Surrogate-model predictions

With ML-predicted HSE06, we obtain for sodium on the gallium site paired with oxygen on the nitrogen site in wurtzite GaN a binding energy (positive if they attract) (Fermi level at the conduction band's bottom) of 1.84 eV.

With ML-HSE06, we obtain for scandium on the aluminum site paired with vanadium at an interstitial site in corundum (Al2O3) (remark: shallow levels aren't counted) a transition level above valence band (+2/+1) of 4.01 eV.

With surrogate HSE06, we obtain for phosphorus on the germanium site paired with nitrogen at an interstitial site in alpha-quartz GeO2 a binding energy (positive if they attract) (P_Ge(+1) + N_i(+1) → P_Ge–N_i(+2)) of -0.64 eV.

Calculations on lithium on the zirconium site paired with interstitial oxygen in monoclinic ZrO2 (P21/c, No. 14) with estimated HSE06 yield a binding energy (positive if they attract) (between neutral defects) of 1.68 eV.

Calculations on chromium at an interstitial site paired with nitrogen at an interstitial site in m-HfO2 with estimated HSE06 yield a binding energy (positive if they attract) (between neutral defects) of 2.52 eV.

With ML-predicted HSE06, we obtain for gallium on the hafnium site paired with beryllium at an interstitial site in ordered Hf0.5Zr0.5O2 (Pc, No. 7) (atomically ordered alloy) a binding energy (positive if they attract) (Ga_Hf(-1) + Be_i(+2) → Ga_Hf–Be_i(+1)) of 1.09 eV.

Calculations on hafnium on the strontium site paired with chlorine at an interstitial site in antiferrodistortive TiSrO3 with estimated HSE06 (remark: shallow levels aren't counted) yield a transition level above valence band (+1/0) of 3.27 eV.

Calculations on a boron-on-nitrogen antisite paired with tin on the boron site in hexagonal BN with estimated HSE06 yield a binding energy (positive if they attract) (between neutral defects) of 3.21 eV.